We study Ca2I0.7Os1.3O7, whose ML-estimated band gap is 0.76 eV.
We study SnFeGa3Nd5O15, whose ML-estimated dielectric constant is 18.